ML estimates (not first-principles results):

- La3Au2Mn9 in Immm: ML-DFT-r2SCAN ω_p 1.82 eV